Crystal; Theory; Remark; n-type SBH [eV]
cubic Fe(110)/cubic CsPbCl3(100) interface; ML-r²SCAN+rVV10 with HSE06 band edges; this method failed a lab check; 0.81